About these data: all values are estimated by a machine-learned model of the named method and are neither calculated nor measured. Some random noise has been added.

As for one Al atom in an interstitial position at the PtSi/SiGe(110) interface (remark: an idealized interface), the segregation energy (minimum dopant energy over interface sites minus its energy within the semiconductor) with ML-predicted r2SCAN comes out at about -3.5 eV.
This section concerns Se on the Si sublattice at the boundary between Si(001) and a film of NbCrN (remark: an idealized interface), whose segregation energy (negative when the best interface site is more stable than a site inside the semiconductor) in ML-predicted r2SCAN is -2.2 eV.
We consider one F atom in an interstitial position placed at the TiSi2-on-Ge(001) interface (remark: an idealized interface), for which the ML-predicted r2SCAN minimum segregation energy (interface minus semiconductor interior, at the most favourable site) is -1.33 eV.
The ML-predicted r2SCAN functional places the interfacial segregation energy (energy at the preferred interface site, taking the semiconductor interior as zero) for substitutional Be on the Ge site at the RhSi/Ge(110) interface (remark: an idealized interface) at -1.3 eV.
In the ML-predicted r2SCAN description of the BaGe/Si(111) heterointerface hosting a single N interstitial (remark: an idealized interface), the segregation energy (dopant energy at the best interface site minus that inside the semiconductor) is -1.7 eV.
Property: energy of segregation (dopant at the optimal interface site minus dopant in the semiconductor); system: an interstitial S atom at the interface of Sr (fcc) on Si(001) (remark: an idealized interface); ML-predicted r2SCAN value: -5.7 eV.
For reference, the ML-predicted r2SCAN segregation energy (best interface site versus semiconductor bulk, negative values favour pile-up) for C occupying one Si site at the boundary between Si(111) and a film of NbCr2 (remark: an idealized interface) is about -1.07 eV.
Density functional theory with ML-predicted r2SCAN puts the minimum segregation energy (interface minus semiconductor interior, at the most favourable site) for the As-on-Si substitution at the Si(111) face beneath a layer of Cr3Ga (remark: an idealized interface) at about -0.73 eV.
Result for the Ta_i defect located at the Si(110)/Ta3Au boundary (remark: an idealized interface), ML-predicted r2SCAN level, interfacial dopant segregation energy: about -3.2 eV.
